Estimates, from a fitted model

intermetallic ZrAu₂? ML-estimated melting point is 1800 K. Correction: the ML-estimated atomic volume of TaSeF₉ is 15.3 Å³/atom.